A fitted model's guesses for real and hypothetical materials

We ran ML-DFT (r2SCAN) on Y2Ga7OsAu8Ge9(1 0 0) surface (Imm2) and found that its adsorption energy E_ads of H at the r2SCAN level is -0.31 eV.

We ran ML-RPBE on Ba2Te3O8(1 0 0) surface (C2/m) and found that its hydrogen adsorption energy calculated with the RPBE functional is 0.76 eV.

When CaPd2Sn(0 0 1) surface (Pmmn) is calculated with ML-DFT (r2SCAN), the adsorption energy E_ads of S at the r2SCAN level is -1.97 eV.

When Ta2WCo9(0 1 0) surface (Cmmm) is calculated with an ML model of the study of adsorption in HSE06 (starting from r2SCAN's structures), the adsorption energy E_ads of H at the HSE06 level is -0.88 eV.